| Compound | Symmetry | System | Theory | Remark | Result |
|---|---|---|---|---|---|
| Y3VO | Pm-3m | (111) surface | ML-r2SCAN | - | E_vac − EF 3.62 eV |
| Ru5Pt4Ag | P4/mmm, tetragonal | - | ML-r2SCAN | - | plasma frequency 6.05 eV |
| GeMnF8 | I-4, tetragonal | - | ML-HSE06 | - | estimated band gap Eg 3.87 eV |
| In0.375Al0.625As/Al0.6875Ga0.3125As0.125Sb0.875 on InP(001) | - | - | ML-HSE06 + spin-orbit coupling | this method failed a lab check | conduction band offset of Al0.6875Ga0.3125As0.125Sb0.875 with respect to In0.375Al0.625As 0.27 eV |